formula	functional	remark	n-SBH [eV]
I4/m Ti5Se4(100) on Fm-3m PbTe(100)	ML-r²SCAN+rVV10 with HSE06 band edges	this method failed a lab check	-0.5